A fitted model's guesses for known or invented materials (not calculations).

When CuAu-I-type platinum manganese (001) on a rhombohedral indium monoselenide (0001) substrate is calculated with ML-r2SCAN+rVV10 (remark: this method failed a lab check), the work of separation is 1.1 J/m². We ran ML-r2SCAN+rVV10 on Ca3Pd6Bi5 in Immm and found that its predicted band gap is 0.0 eV. When bilayer Nb3GeI7 is calculated with ML-r2SCAN+rVV10 (remark: this method failed a lab check), the work of separation is 0.25 J/m². We ran ML-r²SCAN on As2Pd3Rh3Cl13F12 in C2 and found that its hole mass is 8 m_e. When SrCa3SiTe2 (3 0 -1) in C2 (from the bulk band edges) is calculated with ML-r2SCAN+rVV10, the ionization energy is 3.5 eV. When TiGe2O6 in C2/c is calculated with ML-r²SCAN, the mean lattice thermal conductivity with one isotope of each element at 300 K by the Boltzmann equation in r2SCAN is 3 W/(m K). We ran ML-PBEsol on SrNb7O9 in P4/mmm and found that its phonon-limited resistivity at 300 K is 37 μΩ cm. We ran ML-r2SCAN+rVV10 on amorphous Si52Co48 oxynitride with 5% N (remark: a learned potential made the glass) and found that its Young's modulus is 74 GPa. When SrPr2Ga2O7 in I4/mmm is calculated with ML-r2SCAN+rVV10, the energy of formation is -3.0 eV/atom. We ran ML-r2SCAN+rVV10 on the (100) surface of BiAl7Te20 in Cm and found that its surface energy is 0.2 J/m2. We ran ML-r²SCAN on Na2Ca(O2)2 in Pnma (calculated at 300 K) and found that its isotopically pure lattice thermal conductivity is 3 W/(m K). We ran ML-r²SCAN on Li4AcB3N3 in Ia-3 and found that its hole mass is 1.2 m_e. When a neutral O vacancy in Y4Ga2O in I4/mmm (O-rich) is calculated with ML-r²SCAN, the defect formation energy is 6.4 eV. We ran ML-r²SCAN on Cr7Ge in C2/m and found that its bulk modulus is 98 GPa. When HgMg3O4 (01-12) in P-3m1 is calculated with ML-r2SCAN+U, the ionization energy is 5.3 eV. When the MgS0.4375Se0.5Te0.0625/InAsP (P fraction 0.625) heterojunction, coherently strained to (001)-oriented InAs0.156P0.844 is calculated with ML-HSE06+SOC (remark: this method failed a lab check), the electron barrier from the first layer into the second is -1.0 eV. When the β-Al1.25In0.25Ga0.5O3/β-(Al0.625Ga0.375)2O3 heterojunction, coherently strained to (001)-oriented β-Al0.5Ga1.5O3 is calculated with an ML model of a dielectric-dependent hybrid+SOC (remark: this method failed a lab check), the electron barrier from the first layer into the second is 0.5 eV. We ran ML-r2SCAN+rVV10 with HSE06 band edges on tetragonal HfSiS (001)/hafnium oxide (010) (Pbca) (remark: this method failed a lab check) and found that its electron barrier is 1.9 eV. We ran ML-r2SCAN+rVV10 with HSE06 band edges on monolayer GeSe on Pt3Sn(111) (remark: this method failed a lab check) and found that its electron barrier is 1.1 eV. When cubic tantalum nitride (100)/sodalite-type tetracalcium trialuminate (100) is calculated with ML-r2SCAN+rVV10 with HSE06 band edges (remark: this method failed a lab check), the electron barrier is 0.9 eV. When strontium (111) on top of niobium pentoxide (100) is calculated with ML-r2SCAN+rVV10 with HSE06 band edges, the electron barrier is 0.3 eV. When monolayer molybdenum ditelluride supported on PtTe is calculated with ML-r2SCAN+rVV10 with HSE06 band edges (remark: this method failed a lab check), the electron barrier is 1.0 eV. When Li4PbPtO6 in C2 is calculated with ML-r²SCAN, the mean electron mass is 1.0 m_e. When La2Ce2Pt3Se in R3m is calculated with ML-HSE06, the predicted band gap is 0.0 eV. When W replacing Ta (W(Ta)) in RbTaO3 in C2/m is calculated with ML-DD-RSH-CAM (remark: further charges may be stable), the transition level above valence band (0/-1) is 6.0 eV. We ran ML-r2SCAN+rVV10 with HSE06 band edges on monolayer titanium trisulfide supported on indium (101) (remark: this method failed a lab check) and found that its electron barrier is 0.2 eV. We ran ML-r2SCAN with HSE06's shift on amorphous Al–Mg–O (37.4 at.% Al, 3.3 at.% Mg and 59.3 at.% O) (remark: a learned potential made the glass; this method failed a lab check) and found that its predicted Tauc gap is 5.4 eV. We ran ML-r2SCAN+rVV10 with HSE06 band edges on monolayer phosphorene on Bi(0001) (remark: this method failed a lab check) and found that its electron barrier is 0.5 eV. We ran ML-r²SCAN on In9Sb2Te9P in P2_1 and found that its predicted band gap is 0.9 eV. We ran ML-r2SCAN+rVV10 on an isolated Sc solute atom in Bi in R-3m and found that its heat of solution from its element is -0.1 eV. When N on O's site in GeTa2O6 in C2/c is calculated with ML-HSE06 (remark: further charges may be stable), the transition level above valence band (0/-1) is 0.7 eV. When Nd7LuO12 in I2_12_12_1 is calculated with ML-r²SCAN (remark: 4f levels left out), the predicted band gap is 4.1 eV.